Calculated results with some random noise added

With approximate hybrid DFT (HSE06), we obtain for aluminum replacing zirconium next to tantalum replacing zirconium in baddeleyite (zirconium(IV) oxide) (remark: the host may rearrange around Al_Zr–Ta_Zr(+2); the host may rearrange around Al_Zr(+1)) an Eb (energy released on pairing) for Fermi level at the host's own trapped hole's level of 0.11 eV.
With approximate hybrid DFT (HSE06), we obtain for zinc replacing indium next to interstitial hydrogen in bixbyite diindium trioxide (Ia-3) an Eb (energy released on pairing) for neutral pair from neutral constituents of 2.8 eV.
Calculations on aluminum replacing zirconium next to lanthanum replacing zirconium in monoclinic hafnium zirconate (Pc) (ordered alloy) with approximate hybrid DFT (HSE06) (remark: the host may rearrange around Al_Zr–La_Zr(0)) yield an Eb (energy released on pairing) for neutral pair from neutral constituents of 1.67 eV.
With approximate hybrid DFT (HSE06), we obtain for Si on Al's site next to Zr on Al's site in wurtzite AlN (P63mc) an Eb (energy released on pairing) for Si_Al^{+} + Zr_Al^{0} -> (Si_Al–Zr_Al)^{+} of 0.35 eV.
Calculations on nitrogen replacing arsenic next to silicon replacing gallium in zinc-blende gallium monoarsenide with approximate hybrid DFT (HSE06) yield an Eb (energy released on pairing) for neutral pair from neutral constituents of -0.11 eV.
Calculations on carbon replacing sulfur next to oxygen replacing sulfur in 2H-tungsten(IV) sulfide with approximate hybrid DFT (HSE06) (remark: C_S–O_S(0) has its parts in two layers) yield an Eb (energy released on pairing) for neutral pair from neutral constituents of 0.09 eV.
With approximate hybrid DFT (HSE06), we obtain for carbon replacing boron next to carbon replacing boron in cubic boron nitride (F-43m) (remark: some electrons of C_B–C_B(-4) may be the host's own; C_B–C_B(-4) may not be converged) an Eb (energy released on pairing) for C_B^{-} + C_B^{-} + 2 e⁻ -> (C_B–C_B)^{4-} of 1.03 eV.
Calculations on interstitial hydrogen next to interstitial nitrogen in diamond cubic elemental silicon (Fd-3m) with approximate hybrid DFT (HSE06) yield an Eb (energy released on pairing) for H_i^{+} + N_i^{-} -> (H_i–N_i)^{0} of 3.26 eV.
With approximate hybrid DFT (HSE06), we obtain for arsenic replacing silicon next to titanium replacing silicon in 4H-carborundum an Eb (energy released on pairing) for As_Si^{+} + Ti_Si^{-} -> (As_Si–Ti_Si)^{0} of 0.33 eV.
With approximate hybrid DFT (HSE06), we obtain for silicon replacing hafnium next to yttrium replacing hafnium in ferroelectric orthorhombic hafnium(IV) oxide (remark: the host may rearrange around Si_Hf–Y_Hf(+2); the host may rearrange around Y_Hf(+1)) an Eb (energy released on pairing) for Si_Hf^{+} + Y_Hf^{+} -> (Si_Hf–Y_Hf)^{2+} of 0.29 eV.
With approximate hybrid DFT (HSE06), we obtain for magnesium replacing indium next to magnesium replacing indium in ZB indium monophosphide an Eb (energy released on pairing) for n-type limit, EF = Ec of -0.18 eV.
Calculations on calcium replacing gallium next to phosphorus replacing nitrogen in hexagonal gallium mononitride with approximate hybrid DFT (HSE06) (remark: Ca_Ga–P_N can rearrange into a lower defect) yield an Eb (energy released on pairing) for Ca_Ga^{0} + P_N^{+} -> (Ca_Ga–P_N)^{+} of 0.87 eV.
With approximate hybrid DFT (HSE06), we obtain for aluminum replacing gallium next to fluorine replacing oxygen in monoclinic indium gallium zinc oxide (P2/m) (ordered alloy) an Eb (energy released on pairing) for Al_Ga^{0} + F_O^{+} -> (Al_Ga–F_O)^{+} of -0.03 eV.
With approximate hybrid DFT (HSE06), we obtain for indium replacing gallium next to lithium replacing gallium in beta-gallium sesquioxide an Eb (energy released on pairing) for In_Ga^{0} + Li_Ga^{0} -> (In_Ga–Li_Ga)^{0} of 0.17 eV.
With approximate hybrid DFT (HSE06), we obtain for La on Hf's site next to P on Si's site in HfSiO4 (I41/amd) an Eb (energy released on pairing) for La_Hf^{0} + P_Si^{+} -> (La_Hf–P_Si)^{+} of -0.01 eV.
With approximate hybrid DFT (HSE06), we obtain for yttrium replacing calcium next to a calcium monovacancy in fluorite calcium difluoride (remark: the host may rearrange around Y_Ca–v_Ca(+1); the host may rearrange around v_Ca(+1); a lower state of v_Ca(+1) may be missing) an Eb (energy released on pairing) for Fermi level at the host's own trapped hole's level of -0.1 eV.
With approximate hybrid DFT (HSE06), we obtain for chlorine replacing oxygen next to yttrium replacing aluminum in α-aluminum(III) oxide (remark: the host may rearrange around Cl_O–Y_Al(-1); the host may rearrange around Cl_O(-1)) an Eb (energy released on pairing) for n-type limit, EF = Ec of 0.2 eV.
With approximate hybrid DFT (HSE06), we obtain for sodium replacing magnesium next to sodium replacing magnesium in rock-salt magnesium monoxide an Eb (energy released on pairing) for Na_Mg^{-} + Na_Mg^{0} -> (Na_Mg–Na_Mg)^{-} of 0.56 eV.
With approximate hybrid DFT (HSE06), we obtain for a single vacancy next to a single vacancy in cubic carbon (Fd-3m) an Eb (energy released on pairing) for V_C^{0} + V_C^{0} -> (V_C–V_C)^{0} of 3.82 eV.
With approximate hybrid DFT (HSE06), we obtain for germanium replacing lanthanum next to yttrium replacing lanthanum in A-type lanthanum sesquioxide (remark: the host may rearrange around Ge_La–Y_La(-3)) an Eb (energy released on pairing) for Ge_La^{3-} + Y_La^{0} -> (Ge_La–Y_La)^{3-} of -0.08 eV.
With approximate hybrid DFT (HSE06), we obtain for chlorine replacing oxygen next to tin replacing zinc in B4 zinc monoxide an Eb (energy released on pairing) for Cl_O^{+} + Sn_Zn^{2+} -> (Cl_O–Sn_Zn)^{3+} of -1.22 eV.
Calculations on germanium replacing silicon next to tin replacing silicon in alpha-quartz silicon(IV) oxide (P3_221) with approximate hybrid DFT (HSE06) yield an Eb (energy released on pairing) for Ge_Si^{0} + Sn_Si^{-} -> (Ge_Si–Sn_Si)^{-} of 0.52 eV.
With approximate hybrid DFT (HSE06), we obtain for chlorine replacing sulfur next to tantalum replacing molybdenum in 2H-moly disulfide an Eb (energy released on pairing) for Cl_S^{0} + Ta_Mo^{-} -> (Cl_S–Ta_Mo)^{-} of 0.43 eV.
Calculations on nitrogen replacing oxygen next to yttrium replacing zirconium in zircon-type ZrSiO4 with approximate hybrid DFT (HSE06) (remark: the host may rearrange around N_O–Y_Zr(+1)) yield an Eb (energy released on pairing) for N_O^{2+} + Y_Zr^{-} -> (N_O–Y_Zr)^{+} of 0.9 eV.